Estimates, from a fitted model

For each compound: ML-estimated band gap [eV]; ML-estimated enthalpy of formation ΔH_f [eV atom⁻¹]
Se₀.₉₉S₀.₀₁O₃ | 4.13 -0.56
EuTl₂SiO₄ | 2.11 -2.3
Sr₅Si₈O₁₈F₆ | 7.46 -3.4
Pd₁₀BiCuCe₃S₁₅ | 0.70 -0.9
Ho2S0.3Se2.7 | 1.93 -2.1
Na₂.₁Cs₀.₉N | 0.88 0.10
Ta₄CdO₁₁ | 4.19 -2.9
Li₄.₄Cr₀.₆TeO₆ | 2.71 -2.1
HfPO | 1.05 -2.4
HgI0.8Br0.2 | 2.26 -0.34
WSe₀.₅₄S₁.₄₆ | 1.92 -0.8
Tl0.1Au1.9O3 | 1.64 -0.11
Cs4(ZrSe5)3 | 1.79 -1.2
Zr0.96Fe0.04S2 | 1.74 -1.7
Cu₂GeSe₁.₀₆S₁.₉₄ | 1.42 -0.35
GaSb₀.₂P₀.₈ | 1.79 -0.43
FeGa₂.₅Al₀.₅ | 0.35 -0.23
NaCu₀.₉Hg₀.₁O₂ | 1.40 -1.1
Ce(BS2)3 | 2.35 -1.0
CsHg₀.₆Ca₀.₄SbSe₃ | 1.69 -0.8
CdScCsTe₃ | 1.54 -1.1
La₇Rb₂H₅O₁₄ | 5.14 -2.9
SrKBr₃ | 6.21 -2.3
Cs₂SnCl₄.₁Br₁.₉ (Fm3̄m) | 3.82 -1.7